{"compound": "Ge₇SiO₁₆", "space_group": "No. 69", "method": "ML-r²SCAN", "m_h* [m_e]": 1.4}
{"compound": "K₂Ta₂WTeO₁₂", "space_group": "No. 12", "method": "ML-r²SCAN", "modulus of elasticity in shear [GPa]": 75}
{"compound": "RaPbGeO₆", "space_group": "No. 149", "system": "at 300 K", "method": "ML-r²SCAN", "k_L (no isotope scattering) [W/(m·K)]": 4}
{"compound": "Ba₂AlSbO₆", "space_group": "No. 225", "system": "(111) surface plane, from the bulk band edges", "method": "ML-r²SCAN", "E_vac − E_VBM [eV]": 4.5}
{"compound": "Zr on Ga2AsP(001)", "method": "ML-r²SCAN", "interface energy E_int [J/m²]": -2.0}
{"compound": "a-Al₂₄.₆Zn₁₂.₇Ge₅.₁O₅₃.₆N₄", "method": "ML-r2SCAN with HSE06's shift", "remark": "a learned potential made the glass; this method failed a lab check", "estimated E_Tauc [eV]": 3.9}
{"compound": "junction between In₀.₂₅Ga₀.₇₅As₀.₇₅Sb₀.₂₅ and CdSSe (37.5% Se) on a (001) Si₀.₅Ge₀.₅ substrate", "method": "ML-HSE06 with spin–orbit coupling", "remark": "this method failed a lab check", "CBO (second layer − the first layer) [eV]": -0.4}
{"compound": "Nb₄HfC₄", "space_group": "No. 12", "system": "(131) surface plane", "method": "ML-r²SCAN", "γ_surf [J/m²]": 2.0}
{"compound": "Zn(AsH₃)₂Cl₂", "space_group": "No. 12", "method": "ML-HSE06", "electronic part of the relative permittivity (ε_el)": 3.2}
{"compound": "Td-WTe₂–Bi₂Te₃ monolayer interface", "method": "ML-r2SCAN+rVV10", "W_ad (unrelaxed) [J/m²]": 0.2}
{"compound": "Ag(001) on Na2O(111) (antifluorite structure)", "method": "ML-r2SCAN+rVV10 with HSE06 band edges", "Φ_Bn [eV]": 2.4}
{"compound": "ScNpMoO₆", "space_group": "No. 102", "system": "(110) surface plane, from the bulk band edges", "method": "ML-r2SCAN+U", "E_vac − E_VBM [eV]": 5.5}
{"compound": "GdTa2Al7Fe6", "space_group": "Cm", "method": "ML-r²SCAN", "free-carrier plasma frequency [eV]": 1.9}
{"compound": "CuSe₂ (010) on a TiS₃ (101̄) substrate", "method": "ML-r2SCAN+rVV10", "remark": "this method failed a lab check", "work per unit area to separate the interface into two free surfaces [J/m²]": 0.3}
{"compound": "K₂ZnGeTe₄", "space_group": "No. 82", "system": "(100) surface plane", "method": "ML-RPBE", "RPBE-calculated adsorption energy E_ads for OH [eV]": 0.6}
{"compound": "a-SiO₂/a-HfO₂ (oxide layer: 75% Ho + 25% Ce)", "method": "ML-r²SCAN", "remark": "a learned potential made the glass; this method failed a lab check; the HfO2 is largely crystalline", "Vth change [V]": -0.41}